Predictions of a model fitted to DFT.

* In0.75Ga0.25As/InAs0.5P0.5 on GaSb(001): ML-HSE06 + spin-orbit coupling (remark: this method failed a lab check) electron barrier from the first layer into the second 0.24 eV
* Ga$_{0.6875}$Al$_{0.3125}$N/Zn$_{0.6875}$Mg$_{0.3125}$O heterojunction, (0001) orientation, at the in-plane lattice constant of GaN: ML-HSE06 + spin-orbit coupling (remark: this method failed a lab check) electron barrier from the first layer into the second -0.32 eV
* CdSe/In0.25Al0.75As0.4375Sb0.5625 on InP(001): ML-HSE06 + spin-orbit coupling (remark: this method failed a lab check) electron barrier from the first layer into the second 1.16 eV
* GaSb/InAs0.5Sb0.5 on InAs(001): ML-HSE06 + spin-orbit coupling (remark: this method failed a lab check) electron barrier from the first layer into the second -0.63 eV
* GaAs0.375P0.625/In0.25Al0.75As on GaAs(001): ML-HSE06 + spin-orbit coupling (remark: this method failed a lab check) electron barrier from the first layer into the second -0.04 eV
* indium arsenide/In$_{0.875}$Al$_{0.125}$As$_{0.3125}$P$_{0.6875}$ heterojunction, (001) orientation, at the in-plane lattice constant of ZnTe: ML-HSE06 + spin-orbit coupling (remark: this method failed a lab check) electron barrier from the first layer into the second 0.48 eV
* CdSe$_{0.5}$S$_{0.5}$/In$_{0.5625}$Al$_{0.4375}$As$_{0.875}$Sb$_{0.125}$ heterojunction, (001) orientation, at the in-plane lattice constant of In$_{0.3125}$Ga$_{0.6875}$Sb: ML-HSE06 + spin-orbit coupling (remark: this method failed a lab check) electron barrier from the first layer into the second 0.16 eV
* AlAs0.9375P0.0625/Al0.5Ga0.5As on Si0.5Ge0.5(110): ML-HSE06 + spin-orbit coupling (remark: this method failed a lab check) electron barrier from the first layer into the second 0.27 eV
* Ga$_{0.4375}$In$_{0.5625}$As/GaSb$_{0.125}$As$_{0.875}$ heterojunction, (001) orientation, at the in-plane lattice constant of InP: ML-HSE06 + spin-orbit coupling (remark: this method failed a lab check) electron barrier from the first layer into the second 0.21 eV
* InAs/In0.25Al0.375Ga0.375Sb on InSb(110): ML-HSE06 + spin-orbit coupling (remark: this method failed a lab check) electron barrier from the first layer into the second 1.10 eV
* GaSb$_{0.6875}$As$_{0.3125}$/MgTe$_{0.25}$Se$_{0.75}$ heterojunction, (001) orientation, at the in-plane lattice constant of GaAs: ML-HSE06 + spin-orbit coupling (remark: this method failed a lab check) electron barrier from the first layer into the second 0.07 eV
* AlAs0.25P0.75/GaP0.8125Sb0.1875 on GaP(001): ML-HSE06 + spin-orbit coupling (remark: this method failed a lab check) electron barrier from the first layer into the second 0.47 eV